Task: estimate the ML-r2SCAN result for Cu₂GeS₆Ti (space group C2/m).
Answer: elastic shear modulus 17.9 GPa